Every entry in this file is a machine-learned estimate of what the listed functional would return, not a calculated or measured result. Some random noise has been added.

Here the pairwise binding energy for the Ru interstitial next to P at a site normally held by Ge in quartz-type GeO2 (remark: all defects neutral) is given by ML-predicted HSE06 as 1.0 eV.
The neutral-state binding energy obtained with ML-predicted HSE06 for Cd on the Te sublattice and H at a site normally held by Mo side by side in monolayer MoTe2 is 1.6 eV.
In the ML-predicted HSE06 description of a pair of adjacent defects in zinc-blende GaP comprising one Cl atom in an interstitial position and the Co-on-Ga substitution (remark: all defects neutral), the pairwise binding energy is about 0.4 eV.
Within the ML-predicted HSE06 approximation, the pairing energy (isolated neutral defects minus neutral pair, positive if bound) for a complex of an extra Co atom between lattice sites and Fe substituting for N at nearest-neighbour separation in orthorhombic Si2N2O takes the value 4.0 eV.
Evaluating the pair dissociation energy (energy needed to split the neutral pair into isolated neutral defects) for the Au_Ge substitutional defect adjacent to the V_Ge defect in GeO2 (P3121) with ML-predicted HSE06 gives 3.2 eV.
The value we adopt for the ML-predicted HSE06 pair binding energy (neutral charge states, negative if unbound) of a single Li atom replacing Ga and the C-on-N substitution in adjacent positions in the GaN lattice is about 0.6 eV.
Based on ML-predicted HSE06, the defect binding energy (pair and separate parts all uncharged, positive means bound) for a defect pair in fluorite CeO2 with P on the Ce sublattice next to Zr at an interstitial site is estimated at 3.6 eV.
For the neutral complex binding energy for a vacancy on the Zr sublattice with Ru substituting for Zr as its nearest neighbour in ZrSiO4, the ML-predicted HSE06 value is about 1.9 eV.
For the Fe_i defect directly beside substitutional Mg on the In site in InP, ML-predicted HSE06 gives the neutral complex binding energy as 1.5 eV.
